Estimates for ideal, clean interfaces

film of zirconium(10-10) on Ru2Si(100)
functional: ML-r²SCAN+rVV10
work of separation: 5.6 J/m²

Pnma Co2Si(101) on R-3m RbSmSe2(0001)
functional: ML-r²SCAN+rVV10
remark: this method failed a lab check: work of separation
work of separation: 0.5 J/m²

Al3Sc(111) on TiAl-ended Ti3AlN(001) (antiperovskite structure)
functional: ML-r²SCAN+rVV10
remark: this method has passed no lab check, and failed one on pairs that react
work of separation: 2.5 J/m²

nickel(001)/ditantalum boride (101)
functional: ML-r²SCAN+rVV10
remark: this method has passed no lab check, and failed one on pairs that react
work of separation: 5 J/m²

Cmcm SrSn(010) on P63/mmc Zr(10-10)
functional: ML-r²SCAN+rVV10
work of separation: 1.8 J/m²

film of cobalt monogermanide (100) on ThNi2(0001)
functional: ML-r²SCAN+rVV10
work of separation: 4 J/m²

film of Ta2Ni(110) on zirconium dihydride (112)
functional: ML-r²SCAN+rVV10
work of separation: 3.4 J/m²

film of LaMg3(111) on rubidium calcium fluoride (110)
functional: ML-r²SCAN+rVV10
remark: this method failed a lab check: work of separation
work of separation: 0.7 J/m²